# Predictions of a model fitted to DFT (not calculations)

Calculations on Ba2B7Pt4Rh7 (space group P4/mmm) with ML-DFT-r2SCAN yield an interband ε2 (1.25 eV) of 23.8.
With ML-DFT-r2SCAN, we obtain for Hf4C2SbTe (space group P-6m2) an interband ε2 (1.25 eV) of 27.8.
With ML-DFT-r2SCAN, we obtain for PdRh5Ca2Ge2 (space group P4/mbm) an interband ε2 (1.25 eV) of 29.2.
Calculations on Ti2Ni2Ag (space group P4/mbm) with ML-DFT-r2SCAN yield an interband ε2 (1.25 eV) of 27.1.